Machine-learning estimates, not calculations

Task: estimate the ML-estimated r2SCAN+rVV10 result for a tetragonal Ti4O5(100)/orthorhombic CaCl2(100) junction (remark: this method failed a lab check: work of separation).
Answer: work of separation 1.1 J/m²

Q: What does ML-estimated r2SCAN+rVV10 give for Pb(001) on top of WO3(−101) (remark: this method failed a lab check: a work of adhesion's change between two substrates)?
A: The work of separation is 0.6 J/m².

Task: estimate the ML-estimated r2SCAN+rVV10 result for a hexagonal NbN(10-10)/trigonal Sb2Te(0001) junction.
Answer: work of separation 0.5 J/m²

Q: What does ML-estimated r2SCAN+rVV10 give for F-43m GaAs(111)A on Fm-3m Na2Se(111)?
A: The work of separation is 0.5 J/m².